# Approximate values from a learned model for real and hypothetical materials

## Be7Ga16PdS32 [C2/m]
ML-r2SCAN+rVV10 results
B_0: 52 GPa

## Li2PaS3 [C2/m], Li_S + S_Li antisite pair, charge: 0
ML-r2SCAN+rVV10 results
formation energy of a close antisite pair: 3.75 eV

## Co2Y13 [P4212]
ML-r²SCAN results
B_0: 43.0 GPa

## SrSnO3/KTaO3 on CaSnO3(001)
an ML model of a dielectric-dependent hybrid+SOC results
remark: this method failed a lab check
E_c(KTaO3) - E_c(SrSnO3): -0.35 eV

## glassy Ga–Ge–Te (33 at.% Ga, 16 at.% Ge and 51 at.% Te)
ML-r²SCAN results
remark: a learned potential made the glass
static dielectric constant ε_0: 17.8

## CoSi (110)–Bi (0001) interface
ML-r2SCAN+rVV10 results
remark: this method failed a lab check
reversible work per unit area to separate the interface into two free surfaces: 0.90 J/m2

## O6Sc2Sr3 [I4/mmm], Sr self-interstitial, at the chemical potential limit most favorable to the defect
ML-r2SCAN with HSE06 band edges results
remark: further charges may be stable
formation energy with the Fermi level at midgap: 0.00 eV

## rhombohedral AlF3 (10-14)/cubic Ti3AlC (110) interface, lattice match 2
ML-r2SCAN+rVV10 results
remark: this method failed a lab check
work per unit area to separate the interface into two free surfaces: 1.94 J/m2

## Se in Mo at 800 K
ML-r²SCAN results
grain boundary segregation free energy: -1.43 eV

## orthorhombic PdSi (011) on top of orthorhombic Ca2GeO4 (010)
ML-r2SCAN+rVV10 with HSE06 band edges results
remark: this method failed a lab check
n-SBH: 1.07 eV

## LuO48Sr15Ti12Zr4 [Cm]
ML-HSE results
estimated bandgap energy: 0.00 eV

## Ga12MnO19 [P63/mmc]
ML-r²SCAN results
CBM effective mass: 0.276 m0

## AgLa3S7Si [P63]
ML-GW (G₀W₀@r2SCAN) results
estimated bandgap energy: 3.17 eV

## Cr2RuTa3 [P4/mmm]
ML-r²SCAN results
E_form: -0.15 eV/atom

## Se3TeZn4 [P-43m], Zn hopping between interstitial positions, ion charge: 2, path: the easiest
ML-r2SCAN on a learned potential's paths results
migration energy ΔE_m: 0.51 eV

## Sm2CdIn4 [P-4m2], (113) surface
ML-r2SCAN+rVV10 results
vacuum work function: 3.97 eV